{"formula": "LaYGa3N5", "sg": "I4/m", "xc": "ML-r2SCAN meta-GGA", "total magnetic moment per atom [μB per atom]": 0.00}
{"formula": "SrCo4O8", "sg": "C2/m", "case": "(001) face", "xc": "ML-r2SCAN meta-GGA", "predicted band gap energy at the crystal face [eV]": 0.8}